# Machine-learning estimates for possibly hypothetical materials

We ran ML-DFT-HSE06 on C11H14Ag2I3BiS2 (P-1, triclinic) and found that its estimated minimum direct band gap with spin-orbit coupling is 2.65 eV. When La5Sn3I (P63/mcm) is calculated with ML-DFT-r2SCAN, the N(EF) is 0.427 per eV per atom. When CoPd6As (P4/mmm, tetragonal) is calculated with ML-DFT-r2SCAN, the interband imaginary permittivity ε″ at 1.5 eV is 38.0. When Ca24Zn23In3Pd9 (P-6, hexagonal) is calculated with ML-DFT-r2SCAN, the Poisson's ratio σ is 0.310. When La2Ni4CuSi (P-3m1, trigonal) is calculated with ML-DFT-r2SCAN, the width of the hyperbolic frequency range is 0.000 eV. When Sr6AuZn5 (Cmmm, orthorhombic) is calculated with ML-DFT-r2SCAN, the Poisson's ratio σ is 0.247. We ran ML-r2SCAN with HSE06 band edges on interstitial Co in MgCo2O4 (Pnma) (remark: further charges may be stable) and found that its donor ionization energy (+/0) is 1.35 eV. We ran ML-DFT-r2SCAN on yttrium niobate (YNbO4) (F-43m, cubic) and found that its energy separation ΔE to the next valence band is 0.003 eV. We ran ML-DFT-r2SCAN on LuCd4 (I4/mmm, tetragonal) and found that its net magnetic moment μ is 0.000 μ_B/atom. When Ti4PdAs2 (I4/mcm, tetragonal) is calculated with ML-DFT-r2SCAN, the S-wave velocity VS is 3.06 km s⁻¹. When ordered Sr1.75Ca0.25ScGaSe5 (P21, monoclinic) is calculated with ML-DFT-r2SCAN, the ratio of bulk modulus to shear modulus is 1.72. When Ta4Co3SnRu2Au (Imm2, orthorhombic) is calculated with ML-DFT-r2SCAN, the interband imaginary permittivity ε″ at 2 eV is 25.9.